Estimates for ideal, clean interfaces

## RbErS₂(101̄4) covered by Sn(110)
estimated r2SCAN+rVV10 results
remark: this method failed a lab check: work of separation
separation work: 0.5 J m-2